| formula | space group | method | estimated band gap [eV] |
|---|---|---|---|
| SnC | F-43m | ML-r²SCAN+rVV10 | 0.71 |
| Re₅Sn₂SbIr₈ | #123 | ML-r²SCAN | 0.00 |